ML-DFT (r2SCAN) predicts that tetragonal PrAlS3 in I-4 (evaluated at temperature T = 300 K) has an isotopically pure lattice thermal conductivity of 1.82 W/(m K).
ML-r2SCAN+rVV10 with HSE06 band edges gives the Cu3Au(111)/ML MoSSe (S side down) contact (remark: this method failed a lab check) an n-type Schottky barrier height of 0.39 eV.
ML-r2SCAN+rVV10 with HSE06 band edges predicts that a tetragonal Cu2ZnSiTe4(103)/orthorhombic Ag2O3(010) stack has a barrier height for holes going from Cu2ZnSiTe4 to Ag2O3 of 1.40 eV.
ML-DFT (r2SCAN) gives the TaNi2Ga/N-terminated diamond(100) interface an interfacial energy γ of 2.95 J/m2.
an ML model of a learned potential gives a-Si–La–Y–O–N (23.1 at.% Si, 13.9 at.% La, 2.8 at.% Y, 37.9 at.% O and 22.3 at.% N) a mass density ρm of 4.46 g/cm3.
ML-DFT (r2SCAN) predicts that tetragonal Tb2MgGe2 in P4/mbm has a shear modulus μ of 61 GPa.
ML-r2SCAN+rVV10 with HSE06 band edges predicts that Nd at the Fe position in orthorhombic FeNiP6 in Pna2_1 (defect formation energy minimized over growth conditions) (remark: further charges may be stable) has a defect formation energy with EF halfway between the VBM and CBM of 4.61 eV.
an ML model of the study of adsorption in HSE06 (starting from r2SCAN's structures) predicts that the (10-2) triclinic C35H4 surface in P-1 has an O adsorption energy (HSE06) of -0.74 eV.
ML-DFT (r2SCAN) predicts that orthorhombic CrCoGe in Pnma (remark: without LO-TO splitting) has a highest optical phonon frequency at Γ of 308 cm^-1.
ML-r2SCAN+rVV10 with HSE06 band edges gives Fm-3m Ag(111) on C2221 BaNb2O6(021) (remark: this method failed a lab check) an n-type Schottky barrier height of 0.48 eV.
ML-r2SCAN with HSE06 band edges predicts that the ErAu/InGaP2(110) interface (remark: this method failed a lab check; 4f levels left out) has an n-type Schottky barrier height of 0.66 eV.
ML-hybrid DFT (HSE06) predicts that triclinic Li3Nb4O12 in P1 has an ε∞ of 4.76.